Compound  Symmetry  Method  Formation energy per atom [eV/atom]
La7ZnP2  P4/mbm  ML-r2SCAN meta-GGA  -0.74
CdNb2O6  P42/mnm  ML-r2SCANh  -2.59
Fe25Cu6Pd9  R-3  ML-r2SCAN meta-GGA  0.01
Y2Pd3P  Fmmm  ML-r2SCAN meta-GGA  -1.06
SrNb2Si4O14  Cmm2  ML-r2SCAN meta-GGA  -3.03
Sn4Mn2AsSe  Fmm2  ML-r2SCAN+rVV10  -0.18
V7Si21IrW7  I-42m  ML-r2SCAN meta-GGA  -0.38
Ba5Ce4HfO15  C2/m  ML-HSE06 hybrid DFT  -3.31
Ba6Pt9Rh2Se16S2  R3c  ML-r2SCAN meta-GGA  -1.10
BaMg6Ag3Sb7Rh5  R-3m  ML-r2SCAN meta-GGA  -0.55
Sn4Ta2O9  Pnna  ML-r2SCAN+U  -2.23
Zr4O  Cmce  ML-r2SCAN+rVV10  -1.23